Calculated results with some random noise added

At the approximate HSE06 level, Cl on the C site in 4H-SiC in P63mc shows a distance of the +3/+2 level below the conduction band of 1.43 eV.